Compound  Space group  Case  Functional  Remark  Result
a-Zr-Hf-Ti-O (cation ratio Zr:Hf:Ti = 38:32:30)  -  -  ML-r2SCAN+rVV10  a learned potential made the glass  Young's modulus E 137 GPa
SrNdMgTaO6  Pc  interstitial H, in the growth that favours it most  ML-r2SCAN with HSE06 band edges  further charges may be stable  energy of defect formation with the Fermi level at the gap centre 1.1 eV
thallium(0001) coating on niobium pentoxide (111) (B-type pentoxide type)  -  -  ML-r2SCAN+rVV10 with HSE06 band edges  -  electron injection barrier 0.5 eV
monoclinic Sr₃Ga₂As₄  C2/c  vacancy-mediated Sr self-diffusion, ion charge: 2, path: the easiest  ML-HSE06 on a learned potential's paths  -  E_mig 0.9 eV
hexagonal CaGaSn  P6₃/mmc  -  ML-r2SCAN  without LO-TO splitting  highest-frequency Γ mode without LO–TO splitting 231 cm-1
amorphous tin gallium silicon oxide (Ga/(Sn+Ga+Si) = 0.2, Si/(Sn+Ga+Si) = 0.08)  -  -  ML-r2SCAN+rVV10  a learned potential made the glass  Young's modulus E 123 GPa
trigonal ScPt₃Al₆ (0001) surface  P-3m1  -  ML-RPBE  -  ΔE_C (RPBE) 3.2 eV
Yb(OH)2Br  P21/m  -  ML-r2SCAN+rVV10 and HSE06  -  static dielectric constant 10
Mg2ZnHgS4O16  C2/m  at 300 K  ML-r2SCAN  -  lattice thermal conductivity without isotope scattering 1.6 W m⁻¹ K⁻¹
amorphous La90Si10 oxide  -  -  ML-r2SCAN+rVV10  a learned potential made the glass  energy of formation ΔEf -3.6 eV atom⁻¹
Na4NI  R-3m  -  ML-r2SCAN  -  high-frequency dielectric constant 4.3
Be4CuAgHgS6  P-1  -  ML-r2SCAN and r2SCAN+rVV10  -  high-frequency dielectric constant 6.3